Surrogate-model predictions

Compound; Functional; Remark; Interfacial work of separation [J/m2]
P-3m1 SiTe2(01-11) on Fm-3m GeTe(100); surrogate r2SCAN+rVV10; this method failed a lab check: work of separation; 0.25
AlB2-type YSi2(11-20)/hexagonal Ho(10-10); surrogate r2SCAN+rVV10; -; 2.6
cubic ScB12(100)/spinel ZnAl2S4(100); surrogate r2SCAN+rVV10; this method failed a lab check: work of separation; 1.22
orthorhombic Fe3Al2Si4(021)/hexagonal Dy(10-10); surrogate r2SCAN+rVV10; -; 3.46
CsCl-type SmRh(100)/cubic Pd3Sn(100); surrogate r2SCAN+rVV10; -; 3.85
tetragonal Co2B(110)/rhombohedral Y2C(10-14); surrogate r2SCAN+rVV10; -; 3.83
P-6m2 NbN(10-11) on Fm-3m La(100); surrogate r2SCAN+rVV10; -; 2.92
orthorhombic Pt2Ge3(100)/MAX-phase Ti2AlN(10-10); surrogate r2SCAN+rVV10; -; 2.31